These calculated values have been blurred a little, so none is exact

Crystal & Symmetry & Case & Theory & Remark & Result \\
\hline
monoclinic hafnia & P2₁/c, No. 14 & defect pair of substitutional aluminum on the hafnium site and a missing oxygen atom & approximate HSE06 hybrid DFT & - & binding energy (positive if they attract) (Al_Hf(-1) + v_O(+1) → Al_Hf–v_O(0)) 0.95 eV \\
IGZO & P2/m, No. 10 & defect pair of a gallium-on-zinc antisite defect and a missing zinc atom, an ordered alloy & approximate HSE06 hybrid DFT & the host may rearrange around v_Zn(0) & binding energy (positive if they attract) (between neutral defects) 2.4 eV \\
zirconium dioxide & P2₁/c, No. 14 & gallium interstitial migration, monoclinic, +3 charge state & approximate r2SCAN meta-GGA & - & migration barrier (within the (1 0 0) plane) 2.84 eV \\
4H-silicon carbide & P6₃mc, No. 186 & substitutional scandium on the silicon site & approximate HSE06 hybrid DFT & - & transition level above valence band (0/-1) 0.19 eV \\
alpha-Al2O3 & R-3c & vacancy of Al next to interstitial H & approximate HSE06 hybrid DFT & v_Al can rearrange into a lower defect & binding energy (positive if they attract) (v_Al(-1) + H_i(+1) → v_Al–H_i(0)) 2.04 eV \\
α-gallium nitride & - & defect pair of substitutional beryllium on the gallium site and a missing nitrogen atom & approximate HSE06 hybrid DFT & - & binding energy (positive if they attract) (Be_Ga(-1) + v_N(+1) → Be_Ga–v_N(0)) 1.39 eV \\
beta-gallium(III) oxide & C2/m, No. 12 & defect pair of substitutional calcium on the gallium site and substitutional chlorine on the oxygen site & approximate HSE06 hybrid DFT & - & binding energy (positive if they attract) (Ca_Ga(+1) + Cl_O(+1) → Ca_Ga–Cl_O(+2)) 0 eV \\